Calculated results with some random noise added

m-ZrO2, pair made of nitrogen substituting for oxygen and aluminum substituting for zirconium (N_O–Al_Zr)
functional: approximate HSE06
remark: the host may rearrange around N_O(+3)
pair binding energy for Al_Zr′ + N_O••• ⇌ (Al_Zr-N_O)•• (positive if bound): 2.98 eV

α-CaF2, pair made of a calcium monovacancy and oxygen substituting for fluorine (V_Ca–O_F)
functional: approximate HSE06
remark: O_F–v_Ca(+1) can rearrange into a lower defect; the host may rearrange around O_F–v_Ca(+1); O_F–v_Ca can rearrange into a lower defect; the host may rearrange around O_F(+1); the host may rearrange around v_Ca(0)
pair binding energy for O_F• + V_Ca× ⇌ (O_F-V_Ca)• (positive if bound): 2.64 eV

hexagonal GaN, pair made of a lithium interstitial defect and scandium substituting for gallium (Li_i–Sc_Ga)
functional: approximate HSE06
pair binding energy for Sc_Ga× + Li_i• ⇌ (Sc_Ga-Li_i)• (positive if bound): 0.08 eV

hexagonal La2O3 in P-3m1, N on O's site next to a vacancy of O
functional: approximate HSE06
remark: a level of N_O–v_O may be missing
pair binding energy for Fermi energy at mid-gap (positive if bound): 0.2 eV